Note: every value here is a machine-learned estimate of the named method's result; none was calculated or measured. Some random noise has been added.

Within ML-estimated HSE06, the association energy (positive if bound) for neutral pair from neutral constituents for a substitutional Be impurity at the Si site neighboring Fe in an interstitial position in zinc-blende SiGe (F-43m, ordered alloy structure) comes to 1.94 eV.
Checked the ML-estimated HSE06 binding energy (positive if they attract) (between neutral defects) for Ba on Si's site next to Mo on Si's site in diamond cubic Si (Fd-3m) and got 2.3 eV.
The ML-estimated HSE06 data give the binding energy Eb (neutral pair from neutral constituents, positive means attraction) for Ca on Ge's site next to Ca on Ge's site in diamond-cubic Ge (Fd-3m) as about 2.5 eV.
We report the ML-estimated HSE06 binding energy of the complex (neutral defects, energy cost of separating the pair) for the silicon-aluminum pair (Si_Ge–Alᵢ) in Ge as 0.4 eV.
ML-estimated HSE06 predicts the total binding energy (fully separated minus clustered, neutral charge states throughout) for the NAs2V complex in Si-I to be about 5.6 eV.
For a system consisting of interstitial zirconium bound to the vacancy-centred SeV cluster in Si (remark: all defects neutral), the ML-estimated HSE06 incremental interstitial binding energy is 2.7 eV.
Method: ML-estimated HSE06; property: pair binding energy (neutral pair from neutral constituents, energy released on pairing); structure: Ga on Ge's site next to interstitial Ag in zinc-blende SiGe (F-43m, an ordered alloy); value: 1.1 eV.
[ML-estimated HSE06] The cluster binding energy (isolated neutral vacancy and dopants minus the neutral cluster) for a vacancy whose nearest neighbours include three S and one Ga in diamond-cubic Ge (Fd-3m) is 6.5 eV.
The ML-estimated HSE06 value of the association energy for neutral pair from neutral constituents (> 0 is attractive) for interstitial Ta next to interstitial Zn in diamond-cubic Ge (Fd-3m) is 1.4 eV.
The ML-estimated HSE06 functional places the pair binding energy (positive = bound) for neutral defects for the tin–cadmium complex (Sn$_\text{Ge}$–Cd$_\text{Si}$) in zincblende SiGe (#216, modeled as an ordered alloy) at about -0.04 eV.
According to ML-estimated HSE06, the pair binding energy (neutral defects, energy cost of separating the pair) for an As substitutional adjacent to Fe in an interstitial position in diamond cubic silicon (Fd3̄m) equals 0.4 eV.
In the case of Zr on Ge's site next to interstitial S in diamond-cubic Ge (Fd-3m), the complex binding energy (neutral defects, > 0 is attractive) from ML-estimated HSE06 is about 2.08 eV.
Evaluating the sequential binding energy (energy with which the preformed neutral cluster holds one further neutral interstitial) for the dopant-decorated vacancy As4V in diamond-cubic Ge (Fd-3m) with a single gold interstitial attached with ML-estimated HSE06 gives 2.9 eV.
What does ML-estimated HSE06 give for the pair binding energy (neutral defects, isolated defects minus complex) of the complex formed by Br at the Ge position and an Al interstitial defect (Br_Ge–Al_i) in zinc-blende SiGe (F-43m, long-range-ordered alloy)? 2.87 eV.
Using ML-estimated HSE06, we find that the binding energy (positive if they attract) (between neutral defects) for a substitutional indium dopant adjacent to a substitutional molybdenum dopant (In_Ge–Mo_Ge) in diamond-cubic germanium is about 0.0 eV.
Property: pairing energy (neutral defects, positive = bound); system: the (Bi_{Ge} + C_{i}) complex in diamond-cubic Ge; ML-estimated HSE06 value: 0.9 eV.
The ML-estimated HSE06 functional places the binding energy (positive if they attract) (between neutral defects) for Sr on Si's site next to vanadium on Si's site in diamond cubic Si (Fd-3m) at 3.4 eV.
Entry for the La_{Ge}-Al_{i} complex in Ge: ML-estimated HSE06 binding energy (positive if they attract) (between neutral defects) = 2.2 eV.
